Surrogate-model predictions

## Ta (111) (Im-3m) grown on W₂B (001) (I4/mcm)
ML-r2SCAN+rVV10 results
work of separation (WoS): 5.47 J/m^2

## Ni₂B (110) (I4/mcm) grown on CdSnAs₂ (110) (I-42d)
ML-r2SCAN+rVV10 results
remark: this method failed a lab check: work of separation
work of separation (WoS): 2.73 J/m^2

## Pm-3m ZrRh3(100) on Fd-3m LaRu2(100)
ML-r2SCAN+rVV10 results
work of separation (WoS): 4.24 J/m^2

## SrTiO₃ (110) (Pm-3m) grown on CuInO₂ (11-20) (R-3m)
ML-r2SCAN+rVV10 results
work of separation (WoS): 1.4 J/m^2

## LiC (011) (Immm) grown on NaBr (100) (Fm-3m)
ML-r2SCAN+rVV10 results
work of separation (WoS): 0.28 J/m^2

## InGaAs₂ (100) (P-4m2) [zincblende (110)] grown on Th₂N₂Te (101) (I4/mmm)
ML-r2SCAN+rVV10 results
work of separation (WoS): 0.69 J/m^2

## P63/mmc MgMoN2(10-10) on P-3m1 MgBe2N2(0001)
ML-r2SCAN+rVV10 results
work of separation (WoS): 0.96 J/m^2

## K (100) (Im-3m) grown on Ag₂BaSnSe₄ (001) (I222)
ML-r2SCAN+rVV10 results
remark: this method failed a lab check: work of separation
work of separation (WoS): 1.31 J/m^2

## Im-3m V(110) on Fm-3m PbTe(100)
ML-r2SCAN+rVV10 results
remark: this method failed a lab check: work of separation
work of separation (WoS): 2.33 J/m^2

## Ti₂N (111) (P4₂/mnm) grown on Pd₂B (110) (Pnnm)
ML-r2SCAN+rVV10 results
work of separation (WoS): 3.29 J/m^2

## Li (111) (Im-3m) grown on Na₃P (0001) (P6₃/mmc)
ML-r2SCAN+rVV10 results
remark: this method failed a lab check: work of separation
work of separation (WoS): 0.93 J/m^2

## Ta (110) (Im-3m) grown on CuInTe₂ (110) (I-42d)
ML-r2SCAN+rVV10 results
remark: this method failed a lab check: work of separation
work of separation (WoS): 2.33 J/m^2

## Os (10-11) (P6₃/mmc) grown on Ru (0001) (P6₃/mmc)
ML-r2SCAN+rVV10 results
work of separation (WoS): 6.25 J/m^2

## CaZrO₃ (100) (Pnma) grown on Si₃Ge (110) (P-4m2) [diamond structure (100)]
ML-r2SCAN+rVV10 results
work of separation (WoS): 1.57 J/m^2

## Sb₂Te₃ (0001) (R-3m) grown on NdN (100) (Fm-3m)
ML-r2SCAN+rVV10 results
work of separation (WoS): 0.69 J/m^2

## P6/mmm AlB2(0001) on R-3m Sr3P2O8(0001)
ML-r2SCAN+rVV10 results
remark: this method failed a lab check: work of separation
work of separation (WoS): 0.47 J/m^2

## Pm-3m HoHg(100) on Ibam SiSe2(110)
ML-r2SCAN+rVV10 results
remark: this method failed a lab check: work of separation
work of separation (WoS): 2.44 J/m^2

## LaPb₃ (110) (Pm-3m) grown on SiC₂N₄ (100) (Pn-3m)
ML-r2SCAN+rVV10 results
remark: this method failed a lab check: work of separation
work of separation (WoS): 1.3 J/m^2

## Co (10-11) (P6₃/mmc) grown on Sn₂S₃ (001) (Pnma)
ML-r2SCAN+rVV10 results
remark: this method failed a lab check: work of separation
work of separation (WoS): 2.02 J/m^2

## P63/mmc Be(0001) on Fm-3m Al(111)
ML-r2SCAN+rVV10 results
work of separation (WoS): 2.15 J/m^2

## I4/mmm CaO2(001) on P-3m1 SrMg2N2(0001)
ML-r2SCAN+rVV10 results
work of separation (WoS): 1.9 J/m^2

## Cd (0001) (P6₃/mmc) grown on Ni₃C (10-14) (R-3c)
ML-r2SCAN+rVV10 results
work of separation (WoS): 2.88 J/m^2

## W (110) (Im-3m) grown on BaCeO₃ (010) (Pnma)
ML-r2SCAN+rVV10 results
remark: this method failed a lab check: work of separation
work of separation (WoS): 1.71 J/m^2

## NiSi₂ (110) (Fm-3m) grown on NbTe₄ (110) (P4/mcc)
ML-r2SCAN+rVV10 results
work of separation (WoS): 0.71 J/m^2